Neural-network predictions for materials that may not exist

* Ru(0001) on PbWO4(101) (scheelite structure): ML-r²SCAN+rVV10 (remark: this method failed a lab check) contact angle θ 136 degrees
* Pd(111) in contact with Ta-terminated ε-TaN-type TaN(0001): ML-r²SCAN+rVV10 (remark: this method failed a lab check) contact angle θ 0 degrees